tetragonal La₃NpCd₃Sb₈ in I4̄2m, no. 121 by ML-r2SCAN+rVV10 → wavelength of the reflectance dip 606 nm
tetragonal NaZn₂Mg₃ in P4/mmm, no. 123 by ML-r2SCAN meta-GGA → wavelength of the reflectance dip 579 nm
Al2Fe6Ni5Ir2Os2 in R-3m by ML-r2SCAN meta-GGA → wavelength of the reflectance dip 541 nm
rhombohedral Mg₁₂Ti₂Ag₃Rh₄ in R3m, no. 160 by ML-r2SCAN meta-GGA → wavelength of the reflectance dip 509 nm
hexagonal URhSn in P6̄2m, no. 189 by ML-r2SCAN meta-GGA → wavelength of the reflectance dip 478 nm
rhombohedral V₃W₃Si₂ in R32, no. 155 by ML-r2SCAN meta-GGA → wavelength of the reflectance dip 519 nm
trigonal Mg₂Ag₃In in P3̄m1, no. 164 by ML-r2SCAN meta-GGA → wavelength of the reflectance dip 721 nm
orthorhombic BaInGe₂ in Pnma, no. 62 by ML-r2SCAN meta-GGA → wavelength of the reflectance dip 525 nm
LaMgIr in Cmce by ML-r2SCAN meta-GGA → wavelength of the reflectance dip 516 nm
rhombohedral Er₂Co₃Cu in R3̄m, no. 166 by ML-r2SCAN meta-GGA → wavelength of the reflectance dip 540 nm
tetragonal CaAu₂Al₂ in I4/mmm, no. 139 by ML-r2SCAN meta-GGA → wavelength of the reflectance dip 506 nm
Rh6Ga in C2/m by ML-r2SCAN meta-GGA → wavelength of the reflectance dip 448 nm
tetragonal SrCoAgHf₂ in I4̄m2, no. 119 by ML-r2SCAN meta-GGA → wavelength of the reflectance dip 526 nm
orthorhombic Mg₄Zr₄ZnCr₂Fe₇ in Amm2, no. 38 by ML-r2SCAN meta-GGA → wavelength of the reflectance dip 466 nm
rhombohedral Sc₇In₄SiAg₄ in R3m, no. 160 by ML-r2SCAN meta-GGA → wavelength of the reflectance dip 441 nm
cubic ErNi₄Cd in F4̄3m, no. 216 by ML-r2SCAN meta-GGA → wavelength of the reflectance dip 411 nm
orthorhombic W₂Ir₂PtC₅ in Imm2, no. 44 by ML-r2SCAN meta-GGA → wavelength of the reflectance dip 532 nm
hexagonal Y₁₀In₃Sn₃ in P6̄2m, no. 189 by ML-r2SCAN meta-GGA → wavelength of the reflectance dip 482 nm
tetragonal Sn₂Ni₂Cu₂PdAl in P4̄m2, no. 115 by ML-r2SCAN meta-GGA → wavelength of the reflectance dip 603 nm
LaTh2Mn3C6 in Amm2 by ML-r2SCAN meta-GGA → wavelength of the reflectance dip 517 nm
cubic AuPt in Pm3̄m, no. 221 by ML-r2SCAN meta-GGA → wavelength of the reflectance dip 507 nm
monoclinic Sc₂Pd₃Zn₂ in C2/m, no. 12 by ML-r2SCAN meta-GGA → wavelength of the reflectance dip 433 nm
orthorhombic BaCu₂Si₃ in Cmcm, no. 63 by ML-r2SCAN meta-GGA → wavelength of the reflectance dip 480 nm
hexagonal Ta₃Ti₄Al₂B₃C₂ in P6̄, no. 174 by ML-r2SCAN meta-GGA → wavelength of the reflectance dip 503 nm
tetragonal MgNi₂P₂ in I4/mmm, no. 139 by ML-r2SCAN meta-GGA → wavelength of the reflectance dip 567 nm
rhombohedral Sr₄Ca₃Sn₃O₂ in R3m, no. 160 by ML-r2SCAN meta-GGA → wavelength of the reflectance dip 537 nm
KIn4SnTe6 in P-3m1 by ML-r2SCAN+rVV10 → wavelength of the reflectance dip 599 nm
hexagonal ScPd₂P in P6₂22, no. 180 by ML-r2SCAN meta-GGA → wavelength of the reflectance dip 567 nm
rhombohedral La₄Pd₂CuAg in R3̄m, no. 166 by ML-r2SCAN meta-GGA → wavelength of the reflectance dip 642 nm
rhombohedral MgMo₆Se₈ in R3̄, no. 148 by ML-r2SCAN meta-GGA → wavelength of the reflectance dip 490 nm
hexagonal CaGdMg₃Ti₃Cu₄ in P6/mmm, no. 191 by ML-r2SCAN meta-GGA → wavelength of the reflectance dip 453 nm
monoclinic Ba₃Hf₃Mg₂P₈ in C2/m, no. 12 by ML-r2SCAN+rVV10 → wavelength of the reflectance dip 459 nm